Estimates for ideal, clean interfaces

Q: What does ML-r2SCAN+rVV10 give for Pd7Se2(100) (P21/c) with a W5Si3(101) (I4/mcm) overlayer?
A: The interfacial work of separation is 3.76 J/m².

Q: What does ML-r2SCAN+rVV10 give for Sr(10-11) (P63/mmc) with a NbGe2(10-10) (P6222) overlayer?
A: The interfacial work of separation is 2.24 J/m².